crystal & space group & theory & remark & result \\
\hline
Ag$_{5}$Mg$_{2}$Ni$_{3}$O$_{10}$ & P1, No. 1 & ML-HSE & - & magnetisation 0.077 T \\
Ga$_{9}$Ru$_{3}$Y$_{2}$ & Cmcm, No. 63 & ML-r²SCAN & probably metallic, and in good metals electrons carry most of the heat & minimum lattice thermal conductivity 0.96 W/(m K) \\
Cs5CeIn4Si2Se14 & I-4m2 & ML-r2SCAN+rVV10 & - & vibrational free energy (298 K) -52 meV/atom \\
AlFe$_{2}$La$_{6}$ & Immm, No. 71 & ML-r²SCAN & - & interband ε2 (2 eV) 22.5 \\
C$_{3}$H$_{10}$AlI$_{3}$N & P2$_{1}$/c, No. 14 & ML-r2SCAN+rVV10 shifted to the HSE06 gap & - & onset of direct absorption at 10 per μm 5.28 eV \\
Al$_{3}$BiCa$_{4}$Li$_{2}$Pt$_{2}$ & Amm2, No. 38 & ML-r2SCAN+rVV10 & - & elastic constant (C44) 31.1 GPa \\
H21C24NF4 & C2/c & ML-HSE & - & estimated band gap with spin-orbit coupling 3.97 eV \\
Ba$_{5}$F$_{22}$Pb$_{2}$Zr & P4$_{3}$22, No. 95 & ML-r²SCAN & - & electron density of states mass 1.45 m_e \\
Be$_{3}$Cu$_{2}$O$_{6}$Sr & I-4, No. 82 & ML-r²SCAN & - & refractive index 2.06 \\
NSbSc$_{3}$ & Cmcm, No. 63 & ML-r²SCAN & - & permittivity at 633 nm (ε1) 3.5 \\
Zr4Co6NiOs2Pt3 & Amm2 & ML-r²SCAN & - & plasmonic quality −ε1/ε2 at 633 nm 0.00 \\
LiC(112)/Pb$_{2}$ZrTiO$_{6}$(110) [perovskite (100)] heterointerface & - & ML-r2SCAN+rVV10 with HSE06 band edges & - & conduction offset (film less substrate) 0.42 eV \\